Surrogate-model predictions

| crystal | symmetry | case | theory | remark | result |
|---|---|---|---|---|---|
| β-Ga2O3 | - | C_O substitution next to substitutional iron on the gallium sublattice | ML-predicted HSE06 | - | binding energy of the +5 complex 0.16 eV |
| α-Al2O3 | R-3c | complex of interstitial Al and an O_i interstitial | ML-estimated HSE06 | - | binding energy, neutral complex from neutral partners 8.34 eV |
| orthorhombic Si2N2O | - | extra, interstitial beryllium atom beside oxygen in place of one nitrogen atom | estimated HSE06 | shallow levels aren't counted | ε(+1/-1) − E_V 4.59 eV |
| diamond cubic Si | Fd-3m | interstitial Cl next to interstitial Ni | ML-estimated HSE06 | - | binding energy (positive if they attract) (Cl_i(+1) + Ni_i(0) → Cl_i–Ni_i(+1)) 0.27 eV |
| monoclinic ZrO2 | - | nearest-neighbour configuration of the In-on-Zr substitution and Ge on the Zr sublattice | ML-HSE06 | shallow levels aren't counted | +1/0 ionization level above the VBM 0.53 eV |
| wurtzite AlN | - | K_Al-Sc_Al complex | ML-estimated HSE06 | - | reaction energy gain for K_Al(-1) + Sc_Al(0) → K_Al–Sc_Al(-1) 0.13 eV |
| wurtzite GaN | - | interstitial H next to interstitial Ni | surrogate HSE06 | - | fixed-charge binding energy for H_i(+1) + Ni_i(0) → H_i–Ni_i(+1) 0.53 eV |
| BeO | P63mc | Nb migration by the interstitial mechanism, wurtzite, charge +3 | ML-estimated r2SCAN | - | migration enthalpy 1.95 eV |
| Hf0.5Zr0.5O2 in hafnia's polar orthorhombic form, with Hf and Zr in alternate (001) planes | - | calcium in place of one zirconium atom paired with scandium in place of one hafnium atom | ML-predicted HSE06 | shallow levels aren't counted | ε(+1/0) − E_V 0.7 eV |
| rhombohedral LaAlO3 | - | nearest-neighbour pair of Sr substituting for La and the Be_Al substitutional defect | ML-estimated HSE06 | shallow levels aren't counted | transition level above valence band (+1/0) 0.43 eV |
| α-quartz SiO2 | - | I on the O sublattice as a nearest neighbour of Mg on the Si sublattice | estimated HSE06 | - | reaction energy gain for I_O(+2) + Mg_Si(+1) → I_O–Mg_Si(+3) 5.32 eV |
| cubic ZnSe | - | C_Zn-Se_i pair | surrogate HSE06 | shallow levels aren't counted | 0/-2 thermodynamic level (from VBM) 2.22 eV |
| HfSiO4 | I41/amd | La substituting for Hf in the first coordination shell of substitutional I on the O site | ML-predicted HSE06 | - | defect-pair binding energy for I_O(+2) + La_Hf(-1) → I_O–La_Hf(+1) 1.12 eV |
| h-BN | - | F_N-V_N complex | surrogate HSE06 | - | reaction energy gain for F_N(0) + v_N(+1) → F_N–v_N(+1) 1.29 eV |
| monoclinic HfO2 | - | Be on Hf's site next to Y on Hf's site | ML-HSE06 | - | pair binding energy at total charge +2 1.32 eV |
| α-SnO | P4/nmm | Al on Sn's site next to Mo on Sn's site | surrogate HSE06 | - | defect-pair binding energy for Al_Sn(-1) + Mo_Sn(+2) → Al_Sn–Mo_Sn(+1) 0.53 eV |